# Estimates from a network trained on simulations for possibly hypothetical materials (not first-principles results)

Calculations on a neutral sulfur vacancy in Na$_4$GeS$_4$ (P$\bar{4}$2$_1$c) (in the sulfur-rich limit) with ML-r²SCAN yield a defect formation energy of 2.19 eV.
With ML-r²SCAN+rVV10, we obtain for GaH$_{11}$C$_{14}$NO$_2$F$_5$ (P$\bar{1}$) a G-modulus of 6.6 GPa.
With ML-r²SCAN, we obtain for Al12Pt3Si (Pmmm) a plasma frequency of 4.63 eV.
Calculations on a (100)-oriented surface of LaPtZn$_5$ (Cc) with ML-r²SCAN yield a surface formation energy of 1.08 J/m2.
With ML-HSE, we obtain for glassy Al$_2$O$_3$-SiO$_2$-Ta$_2$O$_5$ (molar ratio 30.7:54:15.3) (remark: a learned potential made the glass) a predicted bandgap with tail states of 5.01 eV.
Calculations on TiMoN$_2$ (I4$_1$/amd) with ML-r²SCAN yield a predicted energy gap of 0.00 eV.
Calculations on Be4MnO5 (R3m) with ML-r²SCAN+U (remark: without LO-TO splitting) yield a highest optical phonon frequency at Γ of 906 cm⁻¹.
With ML-r²SCAN, we obtain for Na$_2$Mg$_2$P$_3$O$_9$Rh (P2$_1$3) (at T = 300 K) a phonon thermal conductivity of the isotopically pure crystal of 1.56 W/(m·K).
With an ML model of the study of adsorption in HSE06 (starting from r²SCAN+rVV10's structures), we obtain for a (110)-oriented surface of Cr$_4$In$_5$Cu$_{15}$Sb$_6$ (Cmcm) a H adsorption energy (HSE06) of -0.39 eV.
With ML-r²SCAN with HSE06 band edges, we obtain for the TaAl$_3$/CdZnTe$_2$(110) interface (remark: this method failed a lab check) an n-SBH of 0.47 eV.
Calculations on Sc$_2$Co$_3$Zn (P4/mmm) with ML-r²SCAN yield a predicted energy gap of 0.00 eV.
With ML-r²SCAN, we obtain for Sr4ZnGa (P4/mmm) a formation enthalpy of -0.20 eV/atom.
Calculations on Pm-3m CoAl(110) on P63/mmc Li3P(10-11) with ML-r²SCAN+rVV10 (remark: this method failed a lab check) yield a work of separation W$_{sep}$ of 1.34 J/m2.
Calculations on Rb$_2$NaPd$_9$Au$_6$ (Cmmm) with ML-r²SCAN yield a G-modulus of 32.2 GPa.
Calculations on interstitial carbon in C$_{16}$H$_{14}$O$_6$ (Pba2) with ML-r²SCAN+rVV10 with HSE06 band edges (remark: further charges may be stable) yield a donor level (0/1+) above E$_v$ of 1.48 eV.
Calculations on TiRh$_3$Al (C2/m) with ML-r²SCAN yield a K$_0$ of 217 GPa.
With ML-RPBE, we obtain for a (001)-oriented surface of NiPt$_6$Sn (P4/mmm) a S adsorption energy (RPBE) of -1.42 eV.
Calculations on a phosphorus antisite on the praseodymium site in PrCd$_3$P$_3$ (P6$_3$/mmc) with ML-r²SCAN with HSE06 band edges (remark: further charges may be stable; 4f levels left out) yield a donor level (0/1+) above E$_v$ of 0.31 eV.
Calculations on Ac4 N4 O8 Pb1 Zr3 (P-1) with ML-r²SCAN+U yield a G-modulus of 75 GPa.
Calculations on Cu$_2$PdP$_2$O$_7$ (C2/c) with ML-r²SCAN yield a static ε$_r$ of 7.2.
With ML-HSE06 with spin–orbit coupling, we obtain for the In$_{0.3125}$Al$_{0.5}$Ga$_{0.1875}$As/GaSb$_{0.8125}$As$_{0.1875}$ heterojunction on a (001) InP substrate (remark: this method failed a lab check) a valence band lineup (In$_{0.3125}$Al$_{0.5}$Ga$_{0.1875}$As measured from GaAs$_{0.1875}$Sb$_{0.8125}$) of -0.91 eV.
Calculations on HgBe$_4$Te$_5$ (I$\bar{4}$m2) with ML-HSE yield a predicted energy gap of 1.96 eV.
Calculations on the InN/Ga$_{0.9375}$In$_{0.0625}$N heterojunction on a (10$\bar{1}$0) GaN substrate with ML-HSE06 with spin–orbit coupling (remark: this method failed a lab check) yield a conduction band lineup (In$_{0.0625}$Ga$_{0.9375}$N measured from InN) of 1.10 eV.
Calculations on a (102)-oriented surface of CdMg$_3$Te$_4$ (I$\bar{4}$2m) with ML-r²SCAN+rVV10 yield a valence band maximum below the vacuum level of 5.96 eV.
Calculations on a (100)-oriented surface of Yb(NO$_3$)$_3$ (P2$_1$/c) (from the bulk band edges) with ML-r²SCAN+rVV10 yield a valence band maximum below the vacuum level of 8.30 eV.
With an ML model of the study of a defect (r²SCAN, against HSE06's band edges), we obtain for interstitial Ir in BaBeO2 (Cmce) (remark: further charges may be stable) a defect formation energy E$_f$ (E$_F$ at midgap, most favorable chemical potentials) of 5.05 eV.
With ML-r²SCAN, we obtain for Mg$_4$B$_2$S$_6$O$_{25}$ (C2) a formation enthalpy of -1.99 eV/atom.
Calculations on Cu(111) on LaOBr(001) (matlockite structure) with ML-r²SCAN+rVV10 with HSE06 band edges yield an n-SBH of 1.54 eV.
Calculations on Au$_3$Ti$_2$Si$_3$P$_6$ (I$\bar{4}$3m) with ML-r²SCAN yield a static ε$_r$ of 27.9.
With ML-HSE06 with spin-orbit coupling where it matters, over all directions, we obtain for Mg2Ge2As3N (C2) a m$_e$* of 0.171 m0.
With ML-HSE, we obtain for a neutral oxygen vacancy in C$_{36}$H$_{36}$N$_2$O$_3$Zn (C2) (in the oxygen-rich limit) a defect formation energy of 3.26 eV.
With an ML model of a dielectric-dependent hybrid with spin–orbit coupling, we obtain for the β-Al$_{1.25}$In$_{0.25}$Ga$_{0.5}$O$_3$/β-Ga$_{1.25}$Al$_{0.75}$O$_3$ heterojunction on a ($\bar{2}$01) β-Al$_{0.75}$In$_{0.25}$GaO$_3$ substrate (remark: this method failed a lab check) a conduction band lineup (β-Al$_{0.75}$Ga$_{1.25}$O$_3$ measured from β-Al$_{1.25}$In$_{0.25}$Ga$_{0.5}$O$_3$) of -0.22 eV.